ML-DFT-r2SCAN gives the (010) facet of orthorhombic GaO(OH) in Pmn2$_{1}$, No. 31 an ionization potential of 5.31 eV. ML-DFT-r2SCAN predicts that a (001) slab of monoclinic Rb₃AsTeSeS₂ in P2₁/c has an ionization potential of 4.68 eV. ML-DFT-r2SCAN predicts that the (0001) surface of rhombohedral Na₆Cd₄RuF₁₈ in R3̄, #148 has an ionization potential of 5.27 eV. ML-r2SCAN+rVV10 predicts that the (121) facet of triclinic SrCaLuBrN$_{2}$ in P1, No. 1 has an ionization potential of 3.13 eV. ML-DFT-r2SCAN predicts that the (111) facet of monoclinic LiTb$_{4}$Si$_{2}$Sb$_{3}$O$_{18}$ in P2$_{1}$/c, No. 14 (remark: 4f levels left out) has an ionization potential of 6.60 eV. ML-DFT-r2SCAN predicts that the (001) surface of CaInNbO5 in C2/c has an ionization potential of 6.36 eV. ML-DFT-r2SCAN predicts that the (10-11) surface of Cs3NbOS3 in R3m has an ionization potential of 4.29 eV. ML-r2SCAN+rVV10 predicts that the (110) facet of chalcopyrite CuAlTe$_{2}$ has an ionization potential of 5.13 eV. ML-r2SCAN+rVV10 predicts that the (112) facet of tetragonal MgCdTe$_{2}$ in P$\bar{4}$m2, No. 115 has an ionization potential of 5.82 eV. ML-r2SCAN+rVV10 gives the (11$\bar{2}$0) facet of rhombohedral Cd$_{2}$GeTe$_{2}$Se in R3m, No. 160 an ionization potential of 5.29 eV. ML-DFT-r2SCAN gives the (130) facet of orthorhombic BaLu$_{2}$O$_{4}$ in Cmcm, No. 63 an ionization potential of 3.99 eV. ML-DFT-r2SCAN predicts that the (001) facet of tetragonal NaRbO in P4/nmm, No. 129 has an ionization potential of 1.71 eV. ML-r2SCAN+rVV10 gives the (210) facet of cubic Ba$_{2}$Cr$_{4}$CuPd$_{2}$S$_{10}$ in P2$_{1}$3, No. 198 an ionization potential of 4.77 eV. ML-r2SCAN+rVV10 predicts that the (121) facet of orthorhombic InScS$_{3}$ in Pnma, No. 62 has an ionization potential of 6.44 eV. ML-r2SCAN+rVV10 predicts that the (011) surface of NaSbBr4 in P2/c has an ionization potential of 6.63 eV. ML-DFT-r2SCAN gives the (11$\bar{1}$) facet of monoclinic ZrMoO$_{4}$ in P2/c, No. 13 an ionization potential of 4.86 eV. ML-DFT-r2SCAN gives the (011) facet of triclinic TlRa$_{4}$BiTa$_{2}$O$_{12}$ in P$\bar{1}$, No. 2 an ionization potential of 4.05 eV. ML-r2SCAN+rVV10 predicts that the (111) surface of CsAsCl6 in F-43m has an ionization potential of 7.07 eV. ML-r2SCAN+U gives the (012) facet of orthorhombic Ba$_{2}$MoO$_{4}$ in Cmce, No. 64 an ionization potential of 2.38 eV. ML-r2SCAN+U+rVV10 predicts that the (100) facet of monoclinic K$_{2}$Rb$_{3}$Fe$_{5}$O$_{10}$ in P2$_{1}$/m, No. 11 has an ionization potential of 3.46 eV. ML-r2SCAN+rVV10 gives the (105) surface of CaMg2Se3 in I4/mmm an ionization potential of 5.13 eV. ML-r2SCAN+rVV10 predicts that the (001) facet of monoclinic InAl$_{4}$As$_{5}$ in P2$_{1}$, No. 4 has an ionization potential of 5.56 eV. ML-DFT-r2SCAN gives the (100) facet of orthorhombic CdZnN$_{4}$ in Pna2$_{1}$, No. 33 an ionization potential of 5.07 eV. ML-DFT-r2SCAN predicts that the (100) facet of cubic BaSrTe$_{2}$O$_{6}$ in Fm$\bar{3}$m, No. 225 has an ionization potential of 4.92 eV. ML-DFT-r2SCAN predicts that the (001) facet of monoclinic K$_{2}$CdSi in C2/m, No. 12 has an ionization potential of 1.88 eV. ML-r2SCAN+U+rVV10 predicts that the (001) facet of orthorhombic ZnSiO$_{3}$ in Pmma, No. 51 has an ionization potential of 7.47 eV. ML-r2SCAN+D4 gives the (0001) facet of rhombohedral Zn$_{2}$SnSe$_{2}$S$_{2}$ in R$\bar{3}$m, No. 166 an ionization potential of 6.24 eV. ML-DFT-r2SCAN gives the (11$\bar{2}$) facet of triclinic C$_{17}$H$_{22}$N$_{2}$O$_{2}$ in P1, No. 1 an ionization potential of 5.37 eV. ML-r2SCAN+rVV10 predicts that the (100) facet of monoclinic Cs$_{2}$Si$_{2}$Te$_{5}$ in C2/c, No. 15 has an ionization potential of 4.65 eV. ML-r2SCAN+rVV10 gives the (11$\bar{2}$3) facet of rhombohedral NaYTe$_{2}$ in R$\bar{3}$m, No. 166 an ionization potential of 5.03 eV. ML-DFT-r2SCAN predicts that the (101) surface of Ga24Si5CO48 in P2/m has an ionization potential of 7.87 eV. ML-DFT-r2SCAN predicts that the (331) surface of Zn3V2O8 in P4332 has an ionization potential of 7.56 eV.